Machine-learning estimates for known or invented materials (not calculations):

crystal & space group & case & method & result \\
\hline
LaHfNbO5 & Pca21 & at 300 K & ML-r2SCAN meta-GGA & isotopically pure lattice thermal conductivity 6.2 W/(m K) \\
SiAlAsC & #59 & - & ML-r2SCAN meta-GGA & estimated band gap 0.51 eV \\
BeTa$_{2}$N$_{4}$ & #82 & - & ML-r2SCAN meta-GGA & shear modulus 46.2 GPa \\
TlGaTeO6 & P-1 & - & ML-r2SCAN meta-GGA & electron effective mass 0.233 m_e \\